Estimates for ideal, clean interfaces

estimated r²SCAN+rVV10 run on Pm-3m PrB6(111) on P63/m Ba4Ta2O9(0001) (remark: this method failed a lab check: work of separation) finished: interface separation energy = 0.62 J/m2
estimated r²SCAN+rVV10 run on SrN6(011)/BaPbO3(001) finished: interface separation energy = 1.07 J/m2
estimated r²SCAN+rVV10 run on InGaO3(11-20)/CuFeO2(01-12) finished: interface separation energy = 1.23 J/m2
estimated r²SCAN+rVV10 run on WSi2(001)/PaAs2(001) finished: interface separation energy = 1.71 J/m2
estimated r²SCAN+rVV10 run on V3Sb(110)/Y2BiO2(101) finished: interface separation energy = 2.86 J/m2
estimated r²SCAN+rVV10 run on Pbcn V2C(110) on Pm-3m SrTl(100) finished: interface separation energy = 2.77 J/m2
estimated r²SCAN+rVV10 run on hexagonal C(0001)/CsCuO(110) (remark: this method failed a lab check: work of separation) finished: interface separation energy = 0.28 J/m2
estimated r²SCAN+rVV10 run on CoSn2(100)/PtSe2(0001) finished: interface separation energy = 0.59 J/m2
estimated r²SCAN+rVV10 run on MgPd(100)/AgInTe2(001) (remark: this method failed a lab check: work of separation) finished: interface separation energy = 1.89 J/m2
estimated r²SCAN+rVV10 run on Pnma Co2Si(001) on Pnna BiTaO4(010) (remark: this method failed a lab check: work of separation) finished: interface separation energy = 0.74 J/m2
estimated r²SCAN+rVV10 run on SmRh(111)/ZnTe(110) (remark: this method failed a lab check: work of separation) finished: interface separation energy = 1.76 J/m2
estimated r²SCAN+rVV10 run on Zr2InN(0001)/cubic BN(111)A (remark: this method failed a lab check: work of separation) finished: interface separation energy = 4.05 J/m2